Within ML-r²SCAN with HSE06 band edges, $\mathrm{K_{Ba}}$ in Ba$_{3}$Sc$_{4}$O$_{9}$ (space group R-3m) (remark: further charges may be stable) is found to have a charge-state transition level (0/-) referenced to the VBM of 0.56 eV.

Within ML-r2SCAN, a (110) slab of InP$_{2}$ (space group Pa-3) is found to have a work function of 4.66 eV.

Within ML-r²SCAN+rVV10, Rb2Na2Tl5Br6Cl5 (space group P-1) is found to have an effective hole mass of 2.68 m_0.

AsTeS2 (space group P1) was studied in ML-r²SCAN+rVV10, where its effective hole mass equals 1.08 m_0.

Te vacancy in CaSn2Te3 (space group Immm) (in the growth that favours it most) was studied in ML-r²SCAN+rVV10 with HSE06 band edges (remark: further charges may be stable), where its defect formation energy with E$_{F}$ halfway between the VBM and CBM equals 1.81 eV.

Fr$_{3}$TeF (space group Pm-3m) was studied in ML-HSE06, where its estimated energy band gap equals 2.41 eV.

Cs3RbV6O23 (space group P-1) was studied in ML-r2SCAN (remark: without LO-TO splitting), where its ω$_{max}$(Γ) equals 1211 cm^-1.

Hf$_{3}$TaNb$_{5}$Co$_{8}$W (space group C2/m) was studied in ML-r2SCAN, where its estimated energy band gap equals 0.00 eV.

Ba$_{2}$GaAsN (space group P2$_{1}$/m) was studied in ML-r²SCAN+rVV10, where its estimated energy band gap equals 0.00 eV.

Within ML-r²SCAN+rVV10, Fm-3m NbC(100) on Fm-3m NaCl(100) (remark: this method failed a lab check) is found to have a work per unit area to separate the interface into two free surfaces of 0.43 J m-2.

Within ML-r²SCAN with HSE06's shift, Sb$_{0.7}$Se$_{0.3}$ glass (remark: a learned potential made the glass; this method failed a lab check) is found to have an estimated optical gap E$_{opt}$ from Tauc extrapolation of 0.36 eV.

Ca$_{5}$Co$_{3}$Ni$_{3}$O$_{2}$ (space group P2$_{1}$/c) was studied in ML-r2SCAN, where its estimated energy band gap equals 0.00 eV.

Within ML-r²SCAN+rVV10, a (111) slab of Mg(NO$_{3}$)$_{2}$ (space group Pa-3) is found to have an ionization potential of 8.06 eV.

Sr$_{4}$Al$_{3}$FeBr$_{5}$Cl$_{15}$ (space group P2$_{1}$/c) was studied in ML-HSE06, where its estimated energy band gap equals 2.59 eV.

Within ML-r2SCAN, GaFe5Ni7Ge10 (space group P63/mmc) is found to have a modulus of rigidity of 70 GPa.

CoGeS$_{4}$ (space group P1) was studied in ML-r²SCAN+rVV10, where its effective hole mass equals 2.03 m_0.